Please note that all values here are machine-learned estimates of the indicated method's results, not actual calculations or measurements. Some random noise has been added.

If you need the pair binding energy for neutral pair from neutral constituents (energy cost of separating the pair) for a complex of the O self-interstitial and a Fe interstitial in bromellite (beryllium oxide), estimated HSE06 gives 3.59 eV.
The binding energy (neutral pair from neutral constituents, positive means attraction) for a defect pair of Ca-site Zr and the N interstitial in cubic calcium fluoride, according to estimated HSE06, is about 5.9 eV.
In the estimated HSE06 description of the Sb–Y complex (Sb_La–Y_La) in rhombohedral AlLaO3, the binding energy E_b for neutral pair from neutral constituents (energy released on pairing) is 1.1 eV.
The complex binding energy (neutral defects, energy cost of separating the pair) obtained with estimated HSE06 for an interstitial scandium atom paired with nitrogen-site arsenic (Sc_i–As_N) in 2H-aluminium nitride is about 0.8 eV.
Applied to a N–Y defect pair (N_i–Y_Al) in theta-aluminum oxide, estimated HSE06 gives the E_b (neutral defects, energy cost of separating the pair) as 0.51 eV.
Turning to Bi on Ga's site next to interstitial Fe in zinc-blende GaSb (F-43m), the estimated HSE06 binding energy (positive if they attract) (between neutral defects) amounts to about 0.9 eV.
Entry for the (Zn_i–H_i) defect complex in cubic boron arsenide: estimated HSE06 binding energy (positive if they attract) (between neutral defects) = 1.21 eV.
Estimated HSE06 puts the binding energy (positive if they attract) (between neutral defects) for H on As's site next to interstitial Ti in zinc-blende AlAs (F-43m) at about 2.0 eV.
In the case of S on O's site next to interstitial O in cubic Y2O3 (Ia-3), the binding energy E_b (neutral pair from neutral constituents, > 0 is attractive) from estimated HSE06 is 0.41 eV.
Estimated HSE06 puts the binding energy (positive if they attract) (between neutral defects) for the complex formed by O-site Bi and Y-site Sr in C-type yttrium oxide at about 1.4 eV.
The estimated HSE06 value of the E_bind (neutral defects, energy released on pairing) for the Ga_Y–Bi_Y center in C-type yttrium(III) oxide is 1.01 eV.
When a chlorine interstitial adjacent to carbon replacing oxygen in sinoite (disilicon dinitride oxide) is treated with estimated HSE06, the binding energy (positive if they attract) (between neutral defects) is 3.6 eV.
For a complex of O-site Se and O-site Te in hexagonal La2O3, estimated HSE06 gives the association energy (positive if bound) for neutral defects as -1.43 eV.
